# Predictions of a model fitted to DFT for real and hypothetical materials (not simulated directly)

| formula | space group | system | functional | remark | result |
|---|---|---|---|---|---|
| hexagonal Ba3CaMn3 | P63/mmc | - | ML-r²SCAN | - | rms Fermi velocity 1.9 ×10⁵ m/s |
| monoclinic Y3Mg6Al20CuAu8 | C2/m | - | ML-r²SCAN | - | interband ε2 (2 eV) 21 |
| tetragonal Ru9Ge4B2 | I-42m | - | ML-r²SCAN | - | unscreened plasma energy of free electrons 2.3 eV |
| rhombohedral silver thioarsenite | R3c | - | ML-r²SCAN | - | predicted least direct gap slope with log volume 2.0 eV |
| cubic Ga9Ag21Ru13Rh3 | I4132 | - | ML-r²SCAN | - | largest atomic moment 0.6 μB |
| amorphous Ti72B14Y14 oxynitride with 8% N | - | - | ML-r²SCAN with HSE06's shift | a learned potential made the glass; this method failed a lab check | refractive index at 633 nm 2.30 |
| trigonal Y4Ag2NO | P-3m1 | - | ML-r²SCAN | - | hydrostatic bulk modulus 91 GPa |
| RbFeO2 | R-3m | (01-15) surface | ML-r²SCAN+U | - | filled surface states above valence top 0.27 eV |